Estimates, from a fitted model

Each compound, then its ML-estimated mean atomic volume [Å³]
Sr0.95Ca0.05La6OsI12 is 42.3
La0.96Cl0.04OF is 16.12
Si5HgH3S2NF2 is 17.38
KSr2Ge4C4 is 20.4
GdTiSn is 24.1
CdHf3CsS3N3 is 20.0
B4MnTb is 9.78
CsGdS2O6 (Pnma) is 16.83
VLuS4 (I41/amd) is 21.7
BH4C6SeP2Cl3 is 15.66
CuCaN is 15.58
Ta4Te9As8 is 24.1
Al0.92Fe0.08PO4 is 13.07
SrSi2Rh2 is 17.61
LiP2Pd2 is 15.13
Ge2BrF3 is 20.1
KTa3Se2O12 is 14.94
RbTb2Ag3Se5 is 25.7
IrIn2Ho2Ba5ClO13 is 16.11
Ga5K2AsSe7 is 26.7
MnSO4F is 12.22
NiNaSb (F-43m) is 21.5
Sn2K2I3O6F3 is 20.2
Hg5CsI11 is 41.7